## Hf6AlTe2 (P-62m), (21-30) surface
ML-PBEsol results
surface energy σ: 1.53 J/m2

## (100)-oriented KAuS₅ surface (Ibam, no. 72), from the bulk band edges
ML-r2SCAN results
ionization potential: 5.63 eV

## (101)-oriented Au₇ZnCd₂ surface (P4̄, no. 81)
ML-r2SCAN results
surface energy σ: 0.81 J/m2

## junction between BaₓSr₁₋ₓHfO₃ (x = 0.5) and KTaO₃, pseudomorphic on BiScO₃(001)
an ML model of a dielectric-dependent hybrid + SOC results
remark: this method failed a lab check
conduction band offset ΔEc (positive if lower in Ba₀.₅Sr₀.₅HfO₃): -2.01 eV

## KCdPO₄ (Cmcm, no. 63)
ML-r2SCAN results
remark: without LO-TO splitting
highest-frequency Γ mode without LO–TO splitting: 1102 cm^-1

## Ba2Na10U5Sn3O20 (P-1)
ML-r²SCAN+rVV10 results
effective mass of electrons: 5.9 m0

## YAtCl (P2₁/c, no. 14)
ML-r²SCAN+rVV10 results
effective mass of electrons: 1.21 m0

## Cmce P(010) on P21 HfZrO4(001) [ferroelectric hafnia (100)]
ML-r²SCAN+rVV10 results
remark: this method failed a lab check
work of separation: 0.38 J/m2